Learned estimates of DFT results for real and hypothetical materials:

compound & symmetry & case & functional & remark & result \\
\hline
GdNpTe₄ (gadolinium neptunium telluride) & Imm2 & - & ML-DFT (r2SCAN) & - & shear modulus 24.9 GPa \\
HgAg₂SiS₄ & I4̄ & S_Si, Δμ at the growth limit of lowest defect ΔHf & ML-r²SCAN+rVV10 with HSE06 band edges & further charges may be stable & formation energy with Fermi level in mid gap 2.08 eV \\
AgRhS₂ (silver rhodium sulfide) & P6₃/mmc & - & ML-DFT (r2SCAN) & - & hole mass 1.60 m_e \\
Sr3Ta14SnGe7N8 & P63/mmc & - & ML-DFT (r2SCAN) & - & phonon-limited resistivity at 300 K 72 μΩ cm \\
Nd₂Te₃O₁₂ & C2/c & temperature: 300 & ML-DFT (r2SCAN) & - & mean lattice thermal conductivity with one isotope of each element at 300 K by the Boltzmann equation in r2SCAN 4.4 W/(m K) \\
non-crystalline Si–Ba–O–N (35.1 at.% Si, 5.7 at.% Ba, 26.1 at.% O and 33.2 at.% N) & - & - & ML-r²SCAN+rVV10 & a learned potential made the glass & density 3.26 g/cm³ \\
orthorhombic W₂C(101)/cubic Ca₃BiN(110) Schottky contact & - & - & ML-r²SCAN+rVV10 with HSE06 band edges & this method failed a lab check & electron barrier 0.42 eV \\
Cs4B3AlSi2P8 & I222 & - & ML-r²SCAN+rVV10 & - & shear modulus 16.4 GPa \\
ScGeSe3 & R-3 & - & ML-r²SCAN and r²SCAN+rVV10 & - & static dielectric constant 13.1 \\
non-crystalline Si–Ti–O–N (20.2 at.% Si, 14 at.% Ti, 60.5 at.% O and 5.3 at.% N) & - & - & ML-hybrid DFT (HSE06) & a learned potential made the glass & predicted gap with tail states 3.70 eV \\
MoIr on top of HfO₂ & - & - & ML-DFT (r2SCAN) & a learned potential made the glass; this method failed a lab check & effective work function 4.21 eV \\
Ir₆In₅B₂ (iridium indium boride) & P6̄2m & (213̄1) facet & ML-DFT (r2SCAN) & - & work function 4.65 eV \\
amorphous Hf51Zr22Cu22Y5 oxide & - & - & ML-r²SCAN+rVV10 & a learned potential made the glass & formation energy -3.35 eV/atom \\
non-crystalline Hf–Si–Ta–O (17.2 at.% Hf, 9.7 at.% Si, 5.5 at.% Ta and 67.6 at.% O) & - & - & ML-r²SCAN+rVV10 & a learned potential made the glass & Young's modulus 103 GPa \\
bilayer V2S5 & - & - & ML-r²SCAN+rVV10 & this method failed a lab check & work of separation 0.324 J/m² \\
Mg(0001)/Ca-ended CaZrO₃(010) (orthorhombic perovskite type) & - & - & ML-r²SCAN+rVV10 with HSE06 band edges & - & electron barrier 1.13 eV \\